Within ML-r²SCAN and r²SCAN+rVV10, Rb3RhP2S8 in P2_1, #4 is found to have an electronic permittivity of 4.28.
The (11-20) surface of PbMnTeO6 in P312, #149 was studied in ML-r²SCAN, where its surface energy equals 0.97 J/m².
The (100) surface of Ti3P2O9 in C2/c, #15 was studied in ML-r²SCAN+U, where its surface energy equals 0.66 J/m².
ordered Ba3.5Sr0.5LaBi3 in P-3m1, #164 was studied in ML-r²SCAN+rVV10, where its shear modulus equals 12.4 GPa.
the NaNbO3/K0.5Na0.5TaO3 interface grown on La0.5Y0.5ScO3(001) was studied in an ML model of a dielectric-dependent hybrid + SOC (remark: this method failed a lab check), where its electron barrier from the first layer into the second equals 0.50 eV.
Within ML-r²SCAN, Y2BiSb (yttrium bismuth antimonide) in P4/mmm, #123 is found to have an energy of formation of -1.25 eV per atom.
The point defect V(Mg) in ordered Mg0.4Zn0.6Se0.2Te0.8 in I-4m2, #119 was studied in ML-DD-RSH-CAM (remark: further charges may be stable), where its transition level above valence band (0/-1) equals 0.88 eV.
Within ML-HSE06 + SOC, GaAs0.125Sb0.875/ZnS0.1875Te0.8125 on InP(001) (remark: this method failed a lab check) is found to have an electron barrier from the first layer into the second of 0.30 eV.